an ML model of a dielectric-dependent hybrid with spin–orbit coupling gives the LaₓBi₁₋ₓScO₃ (x = 0.5)/KTaO₃ heterojunction, (001) orientation, at the in-plane lattice constant of SrTiO₃ (remark: this method failed a lab check) a ΔE_c (second layer relative to the first layer) of -1.10 eV.

an ML model of a dielectric-dependent hybrid with spin–orbit coupling predicts that the La₀.₅Bi₀.₅Lu₀.₅Y₀.₅O₃/SrSnO₃ heterojunction, (001) orientation, at the in-plane lattice constant of NaTaO₃ (remark: this method failed a lab check) has a ΔE_c (second layer relative to the first layer) of -1.03 eV.

an ML model of a dielectric-dependent hybrid with spin–orbit coupling gives Y0.5Bi0.5Al0.75Sc0.25O3/Ca0.5Pb0.5SnO3 on PbSnO3(001) (remark: this method failed a lab check) a ΔE_c (second layer relative to the first layer) of -0.77 eV.

an ML model of a dielectric-dependent hybrid with spin–orbit coupling gives the KTaO₃/La₀.₅Bi₀.₅Al₀.₂₅Sc₀.₇₅O₃ heterojunction, (001) orientation, at the in-plane lattice constant of KTaO₃ (remark: this method failed a lab check) a ΔE_c (second layer relative to the first layer) of 0.95 eV.

an ML model of a dielectric-dependent hybrid with spin–orbit coupling gives the BaHfₓTi₁₋ₓO₃ (x = 0.25)/BaSnO₃ heterojunction, (001) orientation, at the in-plane lattice constant of PbZrO₃ (remark: this method failed a lab check) a ΔE_c (second layer relative to the first layer) of -0.83 eV.

an ML model of a dielectric-dependent hybrid with spin–orbit coupling gives the SrZrO₃/LaAlₓSc₁₋ₓO₃ (x = 0.5) heterojunction, (001) orientation, at the in-plane lattice constant of BaTiO₃ (remark: this method failed a lab check) a ΔE_c (second layer relative to the first layer) of 0.86 eV.

an ML model of a dielectric-dependent hybrid with spin–orbit coupling gives the BaZrₓSn₁₋ₓO₃ (x = 0.5)/SrSnO₃ heterojunction, (001) orientation, at the in-plane lattice constant of KTaO₃ (remark: this method failed a lab check) a ΔE_c (second layer relative to the first layer) of -2.46 eV.

an ML model of a dielectric-dependent hybrid with spin–orbit coupling predicts that the CaSnO₃/Sr₀.₅Ca₀.₅Hf₀.₂₅Sn₀.₇₅O₃ heterojunction, (001) orientation, at the in-plane lattice constant of KTaO₃ (remark: this method failed a lab check) has a ΔE_c (second layer relative to the first layer) of 0.76 eV.

an ML model of a dielectric-dependent hybrid with spin–orbit coupling predicts that the β-Al₀.₂₅In₀.₅Ga₁.₂₅O₃/β-(AlₓGa₁₋ₓ)₂O₃ (x = 0.75) heterojunction, (010) orientation, at the in-plane lattice constant of β-In₀.₂₅Ga₁.₇₅O₃ (remark: this method failed a lab check) has a ΔE_c (second layer relative to the first layer) of 1.60 eV.

an ML model of a dielectric-dependent hybrid with spin–orbit coupling predicts that PbSn0.5Ti0.5O3/La0.5Bi0.5ScO3 on YLuO3(001) (remark: this method failed a lab check) has a ΔE_c (second layer relative to the first layer) of 0.69 eV.

an ML model of a dielectric-dependent hybrid with spin–orbit coupling gives the AgNbO₃/YScₓLu₁₋ₓO₃ (x = 0.5) heterojunction, (001) orientation, at the in-plane lattice constant of Ba₀.₅Pb₀.₅Hf₀.₇₅Sn₀.₂₅O₃ (remark: this method failed a lab check) a ΔE_c (second layer relative to the first layer) of 3.62 eV.

an ML model of a dielectric-dependent hybrid with spin–orbit coupling predicts that the KNbO₃/LaₓY₁₋ₓScO₃ (x = 0.5) heterojunction, (001) orientation, at the in-plane lattice constant of KTaO₃ (remark: this method failed a lab check) has a ΔE_c (second layer relative to the first layer) of 3.32 eV.

an ML model of a dielectric-dependent hybrid with spin–orbit coupling gives the CaTiO₃/SrSnO₃ heterojunction, (001) orientation, at the in-plane lattice constant of LSAT (remark: this method failed a lab check) a ΔE_c (second layer relative to the first layer) of 0.14 eV.

an ML model of a dielectric-dependent hybrid with spin–orbit coupling gives β-Al1.5Ga0.5O3/β-AlGaO3 on β-Ga2O3(−201) (remark: this method failed a lab check) a ΔE_c (second layer relative to the first layer) of -0.38 eV.

an ML model of a dielectric-dependent hybrid with spin–orbit coupling gives the SrSnₓTi₁₋ₓO₃ (x = 0.5)/La₀.₅Y₀.₅Al₀.₂₅Sc₀.₇₅O₃ heterojunction, (001) orientation, at the in-plane lattice constant of NaTa₀.₂₅Nb₀.₇₅O₃ (remark: this method failed a lab check) a ΔE_c (second layer relative to the first layer) of 1.49 eV.

an ML model of a dielectric-dependent hybrid with spin–orbit coupling gives the SrTiO₃/SrZrₓTi₁₋ₓO₃ (x = 0.75) heterojunction, (001) orientation, at the in-plane lattice constant of AgNbO₃ (remark: this method failed a lab check) a ΔE_c (second layer relative to the first layer) of 0.75 eV.

an ML model of a dielectric-dependent hybrid with spin–orbit coupling gives the KNbO₃/Ba₀.₅Pb₀.₅Hf₀.₅Ti₀.₅O₃ heterojunction, (001) orientation, at the in-plane lattice constant of Ba₀.₅Pb₀.₅SnO₃ (remark: this method failed a lab check) a ΔE_c (second layer relative to the first layer) of 1.17 eV.

an ML model of a dielectric-dependent hybrid with spin–orbit coupling predicts that the BaₓPb₁₋ₓSnO₃ (x = 0.5)/LaGaO₃ heterojunction, (001) orientation, at the in-plane lattice constant of BaSnO₃ (remark: this method failed a lab check) has a ΔE_c (second layer relative to the first layer) of 2.15 eV.

an ML model of a dielectric-dependent hybrid with spin–orbit coupling predicts that the β-(AlₓGa₁₋ₓ)₂O₃ (x = 0.625)/β-Al₀.₂₅In₀.₂₅Ga₁.₅O₃ heterojunction, (001) orientation, at the in-plane lattice constant of β-Ga₂O₃ (remark: this method failed a lab check) has a ΔE_c (second layer relative to the first layer) of -1.09 eV.

an ML model of a dielectric-dependent hybrid with spin–orbit coupling gives BiAl0.5Sc0.5O3/AgNbO3 on BiAl0.5Sc0.5O3(001) (remark: this method failed a lab check) a ΔE_c (second layer relative to the first layer) of -1.12 eV.

an ML model of a dielectric-dependent hybrid with spin–orbit coupling predicts that β-Al0.25In0.25Ga1.5O3/β-Al1.5In0.5O3 on β-Ga2O3(010) (remark: this method failed a lab check) has a ΔE_c (second layer relative to the first layer) of 0.82 eV.

an ML model of a dielectric-dependent hybrid with spin–orbit coupling predicts that LaAl0.5Y0.5O3/KTaO3 on SrSnO3(001) (remark: this method failed a lab check) has a ΔE_c (second layer relative to the first layer) of -2.94 eV.

an ML model of a dielectric-dependent hybrid with spin–orbit coupling gives the SrZrₓTi₁₋ₓO₃ (x = 0.5)/NaNbO₃ heterojunction, (001) orientation, at the in-plane lattice constant of PrScO₃ (remark: this method failed a lab check) a ΔE_c (second layer relative to the first layer) of -1.16 eV.

an ML model of a dielectric-dependent hybrid with spin–orbit coupling predicts that the β-AlInₓGa₁₋ₓO₃ (x = 0.25)/β-AlGaO₃ heterojunction, (2̄01) orientation, at the in-plane lattice constant of β-AlIn₀.₅Ga₀.₅O₃ (remark: this method failed a lab check) has a ΔE_c (second layer relative to the first layer) of 0.15 eV.